ML-r2SCAN gives Se in dilute solid solution in fcc nickel a solution energy E_sol (elemental solute reference) of 0.60 eV.
ML-r2SCAN gives a (111) slab of TiZnFe8Co3O17 (space group P2/m) a surface formation energy of 1.24 J m⁻².
ML-r2SCAN+rVV10 predicts that Y2MnBBi (space group Cmcm) has a formation enthalpy of -0.62 eV/atom.
ML-r2SCAN gives Zn3CuAl2 (space group P4/mmm) an estimated band gap Eg of 0.00 eV.
ML-r2SCAN predicts that the (001) surface of NiInSi (space group Pnma) has a H adsorption energy (r2SCAN) of -0.09 eV.
ML-r2SCAN predicts that La6Al2Co2Se7S7 (space group P-1) has a valence-band hole effective mass of 4.1 mₑ.
ML-HSE06 predicts that Tl2Ti2O5 (space group C2) has an estimated band gap Eg of 3.71 eV.
ML-r2SCAN gives PbMg(SO4)2 (space group C2/m) an effective mass of electrons of 1.21 mₑ.
ML-r2SCAN+rVV10 predicts that I4mm Pb2ZrTiO6(100) [perovskite (110)] on R-3m RbLaS2(10-11) (remark: this method failed a lab check) has a separation work of 0.96 J m⁻².
an ML model of a dielectric-dependent hybrid+SOC gives a PbHf0.5Sn0.5O3/La0.5Bi0.5InO3 heterostructure, strained to KNbO3 (001) (remark: this method failed a lab check) a conduction-band offset (La0.5Bi0.5InO3 minus PbHf0.5Sn0.5O3) of 1.06 eV.
ML-r2SCAN predicts that the Si(110)/Pt5Ga3 interface, with C segregated at the interface has an interface energy per unit area of 0.00 J m⁻².
ML-HSE06 predicts that K3Np2PuS6 (space group C2/m) has an estimated band gap Eg of 1.49 eV.